Estimated by a model fitted to DFT

According to ML-estimated r2SCAN+rVV10, Cmcm BaPd(010) on P6/mmm CoSn(0001) has a W_sep of 1.67 J/m². At the ML-estimated r2SCAN+rVV10 level, tetragonal CuAu(101)/fcc Pt(111) shows a W_sep of 3.41 J/m².